formula	functional	remark	electron barrier [eV]
Mo/3C-SiC(110) interface	ML-r2SCAN with HSE06 band edges	this method failed a lab check	0.45
Sc3In on GaN(0001)	ML-r2SCAN with HSE06 band edges	this method failed a lab check	0.94
SrSi/InAlAs2(110) interface	ML-r2SCAN with HSE06 band edges	this method failed a lab check	0.28
HfZn2/Ge(111) interface	ML-r2SCAN with HSE06 band edges	this method failed a lab check	0.48
RuB2/Si(100) interface, with segregated Au	ML-r2SCAN with HSE06 band edges	this method failed a lab check	0.60
ScNiSi/AlGaN2(000-1) interface	ML-r2SCAN with HSE06 band edges	this method failed a lab check	1.86
Hf2Si/GaN(000-1) interface	ML-r2SCAN with HSE06 band edges	this method failed a lab check	0.79
NbPt2 on AlGaAs2(001)	ML-r2SCAN with HSE06 band edges	this method failed a lab check	0.92
Zr2Pd/β-Ga2O3(-201) interface	ML-r2SCAN with HSE06 band edges	this method failed a lab check	-0.27
LaSi on AlN(0001)	ML-r2SCAN with HSE06 band edges	this method failed a lab check	1.98
ZrOs/H-terminated diamond(100) interface	ML-r2SCAN with HSE06 band edges	this method failed a lab check	4.03
ZrZn2 on AlGaN2(000-1)	ML-r2SCAN with HSE06 band edges	this method failed a lab check	1.84
Sr5Ge3 on GaAs(110)	ML-r2SCAN with HSE06 band edges	this method failed a lab check	0.66
Zr3Ga2 on β-Ga2O3(100)	ML-r2SCAN with HSE06 band edges	this method failed a lab check	0.11
BaSi on c-BN(110)	ML-r2SCAN with HSE06 band edges	this method failed a lab check	1.65
Mo5Si3/InAlP2(110) interface	ML-r2SCAN with HSE06 band edges	this method failed a lab check	0.97
Au3In/InGaAs2(110) interface	ML-r2SCAN with HSE06 band edges	this method failed a lab check	0.14
RhTe/BP(001) interface	ML-r2SCAN with HSE06 band edges	this method failed a lab check	1.31
ZrNi3/3C-SiC(100) interface	ML-r2SCAN with HSE06 band edges	this method failed a lab check	0.61
TaRh3/Ga2AsP(001) interface	ML-r2SCAN with HSE06 band edges	this method failed a lab check	0.99
Pt3In/InAs(110) interface	ML-r2SCAN with HSE06 band edges	this method failed a lab check	-0.34
YS/GaAs(100) interface	ML-r2SCAN with HSE06 band edges	this method failed a lab check	0.80
PdSn4 on InGaP2(110)	ML-r2SCAN with HSE06 band edges	this method failed a lab check	0.96
AgZn on AlN(000-1)	ML-r2SCAN with HSE06 band edges	this method failed a lab check	3.55